Approximate values from a learned model (not simulated directly):

- Ta2Au3Ni2 (C2/m): ML-r²SCAN intensity reflection coefficient at 633 nm 53.8 %
- europium zinc germanide Eu2ZnGe3 (Fmmm): ML-r²SCAN intensity reflection coefficient at 633 nm 44.5 %
- intermetallic YAuPd2In (I-4m2): ML-r²SCAN intensity reflection coefficient at 633 nm 58.4 %
- intermetallic CaLaGa (P6_3/mmc): ML-r²SCAN intensity reflection coefficient at 633 nm 56.5 %